{"compound": "orthorhombic Ga6V2Zr3", "space_group": "No. 59", "method": "ML-r²SCAN", "longitudinal sound speed [km/s]": 5.6}
{"compound": "monoclinic PtBa5C", "space_group": "No. 15", "method": "ML-r²SCAN", "rms Fermi velocity [×10⁵ m/s]": 2.2}
{"compound": "monoclinic Ga32IrW45", "space_group": "No. 6", "method": "ML-r²SCAN", "size of the spin polarisation at Fermi level [%]": 2}
{"compound": "Lu3Si2O8Cl", "space_group": "C2/c", "system": "at 300 K", "method": "ML-r²SCAN", "median speed (heat carriers) [km/s]": 2.6}
{"compound": "ScAsSe", "space_group": "P4/nmm", "method": "ML-r²SCAN+rVV10", "magnetic moment [μB/atom]": 0.00}
{"compound": "tetragonal HfBa2O4", "space_group": "No. 139", "system": "Cl_O, at the chemical potential limit most favorable to the defect", "method": "ML-r²SCAN with HSE06 band edges", "remark": "further charges may be stable", "formation energy with Fermi level at valence band top (charge +1) [eV]": -2.3}
{"compound": "tetragonal AlCo4Sc5", "space_group": "No. 123", "method": "ML-r²SCAN", "reflectance (550 nm) [%]": 47}
{"compound": "hexagonal Y2Mg2Te5", "space_group": "No. 194", "method": "ML-r²SCAN+rVV10", "cohesive energy [eV/atom]": 4.1}
{"compound": "tetragonal Sn2Co2BaB", "space_group": "No. 123", "method": "ML-r²SCAN", "interband ε2 (1.5 eV)": 16}
{"compound": "orthorhombic Ga5Ag6Ti", "space_group": "No. 71", "method": "ML-r²SCAN", "highest plasma frequency [eV]": 4.8}
{"compound": "monoclinic TiGaCaN3", "space_group": "No. 9", "method": "ML-HSE", "estimated band gap with spin-orbit coupling [eV]": 3.7}
{"compound": "orthorhombic BeY2SrO5", "space_group": "No. 33", "method": "ML-HSE", "estimated least direct gap [eV]": 5.9}
{"compound": "cubic Sm2Pr", "space_group": "No. 212", "method": "ML-r²SCAN", "vibrational free energy (600 K) [meV/atom]": -270}
{"compound": "MgB6Ag12", "space_group": "R-3", "method": "ML-r²SCAN+U", "elastic constant (C33) [GPa]": 164}
{"compound": "ErS on O-terminated diamond(001)", "method": "ML-r²SCAN with HSE06 band edges", "remark": "this method failed a lab check; 4f levels left out", "hole barrier [eV]": 1.6}
{"compound": "orthorhombic ScTi4N2", "space_group": "No. 63", "method": "ML-r²SCAN", "colour CIELAB (L*)": 76}
{"compound": "triclinic GaV2CrO6", "space_group": "No. 1", "method": "ML-r²SCAN+U", "vibrational free energy (200 K) [meV/atom]": 67}
{"compound": "triclinic ScMn3O6", "space_group": "No. 2", "method": "ML-r²SCAN", "electron mass (along c) [m_e]": 2.8}
{"compound": "tetragonal Ni6IrCr", "space_group": "No. 123", "method": "ML-r²SCAN", "elastic constant (C66) [GPa]": 141}
{"compound": "Ge3LaSn2", "space_group": "Pmc21", "method": "ML-r²SCAN", "states at Fermi level [per eV per atom]": 0.31}
{"compound": "Cs5K9H14", "space_group": "C2/m", "method": "ML-r²SCAN + SOC", "conduction spin splitting [meV]": 0}
{"compound": "Fm-3m Ca(100) on P63/m Ti3Se4(10-10)", "method": "ML-r²SCAN+rVV10", "contact potential [eV]": -1.6}
{"compound": "Sr2PtCN", "space_group": "P21/m", "method": "ML-r²SCAN", "elastic constant (C12) [GPa]": 36}
{"compound": "triclinic Ca(VO)2(PO4)2·4H2O", "space_group": "No. 1", "method": "ML-r²SCAN+U", "estimated least direct gap slope with log volume [eV]": 1.0}
{"compound": "La2ZnGa3", "space_group": "Pmm2", "method": "ML-r²SCAN", "elastic constant (C11) [GPa]": 133}
{"compound": "Cs2MgZn2Te4", "space_group": "Ibam", "system": "Ga on Zn's site", "method": "ML-r²SCAN, against HSE06's band edges", "defect's deepest level, from the nearer band edge [eV]": 1.1}
{"compound": "amorphous Ag18Ge16S40Sb26", "method": "ML-r²SCAN+rVV10", "remark": "a learned potential made the glass", "mean coordination": 4}
{"compound": "tetragonal GaPdCuCo", "space_group": "No. 99", "method": "ML-r²SCAN", "unscreened plasma energy of free electrons [eV]": 5.0}
{"compound": "BaAgO2(O2)", "space_group": "P-1", "method": "ML-r²SCAN", "vibrational free energy (600 K) [meV/atom]": -99}
{"compound": "rhombohedral VCO3", "space_group": "No. 167", "system": "calculated at 300 K", "method": "ML-r²SCAN+U", "median free path (heat carriers) [nm]": 34}
{"compound": "monoclinic Er2CuS2O12H4", "space_group": "No. 14", "method": "ML-r²SCAN", "distance to the next valence band of its spin [eV]": 0.04}
{"compound": "tetragonal La3Mg4Tl2Ge4TeIr3", "space_group": "No. 115", "method": "ML-r²SCAN", "mean interband ε2 from 800 to 2500 nm": 24}